Machine-learning estimates, not calculations

- quartz (SiO2) (space group P3221), P_O-Zr_Si pair: ML-predicted hybrid DFT (HSE06) complex binding energy (isolated defects minus complex) for (P_O–Zr_Si)^+1 formed from P_O^+1 + Zr_Si^0 0.65 eV